Estimated by a model fitted to DFT

compound & case & method & remark & (−2/−1) thermodynamic transition level below the conduction band edge [eV] \\
\hline
alpha-Al₂O₃ & complex of Cu at an interstitial site and W at the Al position (Cuᵢ–W_Al) & estimated HSE & shallow levels aren't counted & 0.8 \\